Estimated by a model fitted to DFT

[estimated r²SCAN+rVV10] I41/a CaMoO4(112) on P41212 TeO2(110): work of separation = 0.66 J m⁻²
[estimated r²SCAN+rVV10] Mo(100) [Im-3m]/TbN(100) [Fm-3m] (remark: this method failed a lab check: work of separation): work of separation = 2.79 J m⁻²